Surrogate-model predictions

crystal	space group	system	method	remark	result
α-Al2O3	-	Si_Al-Ni_i complex	estimated HSE06	-	binding energy of the complex formed via Si_Al(+1) + Ni_i(0) → Si_Al–Ni_i(+1) 0.4 eV
wurtzite ZnO	-	Fe_Zn-Ti_Zn complex	ML-estimated HSE06	shallow levels aren't counted	transition level below conduction band (+2/+1) 0.24 eV
SiGe	F-43m	La migration by the interstitial mechanism, ordered zinc-blende, charge +3	ML-HSE06	-	diffusion barrier 1.56 eV
h-BN	P63/mmc	first-neighbour pair formed by Ge on the B sublattice and C on the N sublattice	surrogate HSE06	-	binding energy of the +1 complex 0.58 eV
crystalline InGaZnO4, with Ga and Zn ordered in rows	-	empty Zn lattice site directly beside substitutional Ti on the Ga site	ML-predicted HSE06	shallow levels aren't counted	ε(+2/+1) − E_V 0.69 eV
InP	-	interstitial Ge atom [-2], zinc-blende	ML-estimated HSE06	-	migration enthalpy 1.1 eV
SnO2	P42/mnm	Lu interstitial in charge state +3, rutile	ML-predicted r2SCAN	-	long-range migration barrier 1.51 eV
polar orthorhombic HfO2	-	one Co atom in an interstitial position in the first coordination shell of Y occupying one Hf site	ML-HSE06	shallow levels aren't counted	transition level for -2/-3 relative to the VBM 5.94 eV
SiC	-	interstitial Y [+3], 4H	ML-predicted r2SCAN	-	kinetic barrier to long-range diffusion 2.57 eV
wurtzite GaN	P63mc	I at a site normally held by N in the first coordination shell of a single N interstitial	surrogate HSE06	-	binding energy (positive if they attract) (I_N(+2) + N_i(-1) → I_N–N_i(+1)) 1.28 eV
GaSb	F-43m	B atom at an interstitial site in charge state +3, zinc-blende	surrogate HSE06	-	kinetic barrier to long-range diffusion 0.91 eV
rutile TiO2	P42/mnm	Al_Ti substitutional defect paired with a single S atom replacing O at nearest-neighbour distance	ML-predicted HSE06	shallow levels aren't counted	energy of the +7/+5 transition below the conduction band bottom 2.8 eV
ZrO2	-	0 state of He interstitial, tetragonal	surrogate HSE06	-	energy barrier for diffusion (excluding formation) 1.25 eV
wurtzite AlN	-	As at a site normally held by N next to La occupying one Al site	ML-HSE06	-	binding energy of the neutral pair -0.07 eV
litharge-type SnO	-	copper on the tin site next to gallium in place of one tin atom	ML-HSE06	-	energy lowering upon pairing, Cu_Sn(-1) + Ga_Sn(0) → Cu_Sn–Ga_Sn(-1) 0.14 eV
Hf0.5Zr0.5O2 in hafnia's polar orthorhombic form, with Hf and Zr in alternate (001) planes	-	Sr substituting for Zr with Al occupying one Hf site as its nearest neighbour	ML-estimated HSE06	-	E_B (neutral) 1.39 eV
YF3	Pnma	Pt(i)(0), orthorhombic	ML-predicted HSE06	-	activation energy for migration 1.13 eV
α-quartz SiO2	P3221	F occupying one O site immediately neighbouring one Fe atom in an interstitial position	surrogate HSE06	-	binding energy when E_F lies at the valence band's top -1.93 eV
antiferrodistortive SrTiO3	-	W on Sr's site next to interstitial Cu	surrogate HSE06	shallow levels aren't counted	ε(+4/+3) above the valence band maximum 2.13 eV
β-Si3N4	P63/m	nearest-neighbor pair of a Si atom occupying a N site and substitutional Sc on the Si sublattice	estimated HSE06	-	complex binding energy, Sc_Si(+1) + Si_N(+2) → Sc_Si–Si_N(+3) 4.97 eV
wurtzite BeO	P63mc	Ga_Be-Li_Be pair	ML-HSE06	-	charge-conserving binding energy for Ga_Be(+1) + Li_Be(0) → Ga_Be–Li_Be(+1) 0.07 eV
β-Ga2O3	-	nearest-neighbour pair of one K atom in place of a host Ga atom and F occupying one O site	ML-estimated HSE06	-	fixed-charge binding energy for F_O(+1) + K_Ga(+1) → F_O–K_Ga(+2) 0.65 eV
rutile GeO2	-	tantalum on the germanium site beside hafnium substituting for germanium	estimated HSE06	-	binding energy of the +1 complex 0.16 eV
MgO	Fm-3m	complex of an Y_Mg substitution and the Mg vacancy	surrogate HSE06	-	binding energy for Y_Mg(+1) + v_Mg(-2) → Y_Mg–v_Mg(-1) 1.12 eV
germanium	-	one Ca atom in place of a host Ge atom directly beside the H_i defect	ML-HSE06	-	binding energy of the complex formed via Ca_Ge(0) + H_i(+1) → Ca_Ge–H_i(+1) 1.05 eV
C	Fd-3m	Lu_C + V_C complex in charge state +3, diamond-cubic	ML-estimated HSE06	-	activation energy for migration 8.68 eV
2H-MoS2	-	Ga_Mo-P_S pair	ML-estimated HSE06	shallow levels aren't counted	ε(0/-1) above the valence band maximum 0.23 eV
zinc-blende GaAs	-	1NN complex of Fe occupying one Ga site with the Ga monovacancy	ML-HSE06	-	binding energy (positive if they attract) (Fe_Ga(0) + v_Ga(0) → Fe_Ga–v_Ga(0)) 0.26 eV
cubic Sc2O3	-	extra Be atom between lattice sites as a nearest neighbour of the As-on-Sc substitution	surrogate HSE06	-	binding energy for all-neutral constituents 2.95 eV
hafnon, HfSiO4	-	one W atom in place of a host Hf atom next to one Br atom in place of a host O atom	surrogate HSE06	shallow levels aren't counted	ε(-1/-2) referenced to the valence band edge 5.74 eV
TaC	-	Cr substituting Ta and migrating via a Ta vacancy, rock-salt	ML-r2SCAN	-	energy barrier for diffusion (excluding formation) 4.56 eV
bixbyite Y2O3	-	La in place of one Y atom next to Zn substituting for Y	estimated HSE06	shallow levels aren't counted	transition level above valence band (+1/0) 0.93 eV